Machine-learning estimates, not calculations

{"compound": "orthorhombic Nb2C(100)/tetragonal WSi2(001) stack", "method": "ML-predicted r2SCAN+rVV10", "W_sep [J/m^2]": 4.06}
{"compound": "tetragonal BaHI(001)/trigonal Pr2O2S(0001) stack", "method": "ML-predicted r2SCAN+rVV10", "W_sep [J/m^2]": 0.21}
{"compound": "cubic ScB12(111)/hexagonal LaZn5(0001) stack", "method": "ML-predicted r2SCAN+rVV10", "W_sep [J/m^2]": 4.42}
{"compound": "P-3m1 Ag2F(01-11) on Im-3m V(110)", "method": "ML-predicted r2SCAN+rVV10", "W_sep [J/m^2]": 3.54}
{"compound": "orthorhombic Zn2SnO4(100) [spinel (110)]/trigonal MgCl2(0001) stack", "method": "ML-predicted r2SCAN+rVV10", "W_sep [J/m^2]": 0.33}
{"compound": "cubic ScPt(111)/cubic Al(100) stack", "method": "ML-predicted r2SCAN+rVV10", "W_sep [J/m^2]": 3.06}
{"compound": "CuPd(110)/V2C(111) interface", "method": "ML-predicted r2SCAN+rVV10", "remark": "this method has passed no lab check, and failed one on pairs that react", "W_sep [J/m^2]": 3.54}
{"compound": "cubic NbFeSb(110)/trigonal SiO2(01-11) stack", "method": "ML-predicted r2SCAN+rVV10", "W_sep [J/m^2]": 1.6}
{"compound": "P213 RhSi(110) on Fd-3m Si(110)", "method": "ML-predicted r2SCAN+rVV10", "remark": "this method failed a lab check: work of separation", "W_sep [J/m^2]": 2.31}
{"compound": "CuAu(101)/OsO2(110) interface", "method": "ML-predicted r2SCAN+rVV10", "remark": "this method has passed no lab check, and failed one on pairs that react", "W_sep [J/m^2]": 1.59}
{"compound": "tetragonal Zr2Ni(101)/cubic ScS(100) stack", "method": "ML-predicted r2SCAN+rVV10", "W_sep [J/m^2]": 1.72}
{"compound": "cubic MgAu(111)/orthorhombic P(010) stack", "method": "ML-predicted r2SCAN+rVV10", "remark": "this method failed a lab check: work of separation", "W_sep [J/m^2]": 0.88}
{"compound": "tetragonal W2B(001)/tetragonal HfSiS(001) stack", "method": "ML-predicted r2SCAN+rVV10", "W_sep [J/m^2]": 2.78}
{"compound": "trigonal TiTe2(0001)/cubic Rb2Se(111) stack", "method": "ML-predicted r2SCAN+rVV10", "remark": "this method failed a lab check: work of separation", "W_sep [J/m^2]": 0.25}
{"compound": "orthorhombic Ti6Ge5(010)/cubic Cu3VS4(110) stack", "method": "ML-predicted r2SCAN+rVV10", "remark": "this method failed a lab check: work of separation", "W_sep [J/m^2]": 2.49}
{"compound": "I4/mcm W2B(101) on Fm-3m TaC(100)", "method": "ML-predicted r2SCAN+rVV10", "W_sep [J/m^2]": 3.68}
{"compound": "cubic YZn(111)/rhombohedral MnTiO3(0001) stack", "method": "ML-predicted r2SCAN+rVV10", "remark": "this method failed a lab check: work of separation", "W_sep [J/m^2]": 2.88}
{"compound": "tetragonal BaNb4O6(100)/orthorhombic Ir2Si(001) stack", "method": "ML-predicted r2SCAN+rVV10", "W_sep [J/m^2]": 3.47}
{"compound": "Pbam PbZrO3(001) on Pm-3m TlBr(110)", "method": "ML-predicted r2SCAN+rVV10", "W_sep [J/m^2]": 0.6}
{"compound": "Cmmm BiTi8O7(010) on Im-3m Nb(100)", "method": "ML-predicted r2SCAN+rVV10", "W_sep [J/m^2]": 2.48}
{"compound": "P6/mmm YCu5(10-10) on Pnma BaCu2Se2(001)", "method": "ML-predicted r2SCAN+rVV10", "remark": "this method failed a lab check: work of separation", "W_sep [J/m^2]": 2.74}
{"compound": "orthorhombic ScGe2(010)/cubic Nb3Te(110) stack", "method": "ML-predicted r2SCAN+rVV10", "W_sep [J/m^2]": 4.42}
{"compound": "cubic Nb3Sn(110)/orthorhombic BiGaO3(001) stack", "method": "ML-predicted r2SCAN+rVV10", "remark": "this method failed a lab check: work of separation", "W_sep [J/m^2]": 2.25}
{"compound": "hexagonal LaGa2(0001)/cubic Cs2PtCl6(100) stack", "method": "ML-predicted r2SCAN+rVV10", "remark": "this method failed a lab check: work of separation", "W_sep [J/m^2]": 1.96}